Estimated by a model fitted to DFT

Nb(110) on Al-ended LiAlO2(101) (γ-LiAlO2 structure)
functional: ML-estimated r2SCAN+rVV10
remark: this method failed a lab check: a work of adhesion's change between two substrates
work of separation (WoS): 2.1 J m-2